Machine-learning estimates for materials that may not exist.

compound & space group & method & estimated least direct gap [eV] \\
\hline
Cs$_{6}$Na$_{4}$Si$_{2}$Hg$_{3}$H$_{24}$ & Cmcm & ML-r2SCANh & 3.73 \\
Sr$_{3}$Te$_{2}$Br$_{2}$ & R$\bar{3}$m & ML-HSE06 & 3.56 \\